{"formula": "Cs3Ca2MgF9", "sg": "P-3m1", "xc": "ML-r²SCAN+rVV10", "effective mass of a hole (m*h) [m₀]": 9.2}
{"formula": "CaMgGe2P4", "sg": "I-4", "xc": "ML-r2SCAN meta-GGA", "effective mass of a hole (m*h) [m₀]": 0.60}
{"formula": "Sn2OBr2", "sg": "C2/m", "xc": "ML-r²SCAN+rVV10", "effective mass of a hole (m*h) [m₀]": 0.95}
{"formula": "monoclinic AlMn2NiLi2O8", "sg": "No. 4", "xc": "ML-r²SCAN+U", "effective mass of a hole (m*h) [m₀]": 5.5}